Machine-learning estimates, not calculations

## diamond cubic silicon [Fd3̄m, No. 227], interstitial Cr adjacent to S at a substitutional site
ML-predicted hybrid DFT (HSE06) results
remark: shallow levels aren't counted
(2+/+) thermodynamic transition level above the valence band edge: 0.1 eV

## ordered Hf₀.₅Zr₀.₅O₂ [Pc, No. 7], Sc dopant on a Hf site adjacent to a P dopant on an O site, compositionally ordered alloy
ML-predicted hybrid DFT (HSE06) results
remark: shallow levels aren't counted
(4+/2+) thermodynamic transition level above the valence band edge: 2.31 eV

## hafnium oxide [Pca2₁, No. 29], Lu dopant on a Hf site adjacent to a F dopant on an O site
surrogate hybrid DFT (HSE06) results
association energy (energy released on pairing) for (F_O–Lu_Hf)⁺ from F_O⁺ + Lu_Hf⁰: 0.24 eV

## diamond-cubic carbon, diffusion of C-site H via C vacancies, -1 charge state
ML-predicted hybrid DFT (HSE06) results
migration barrier: 4.18 eV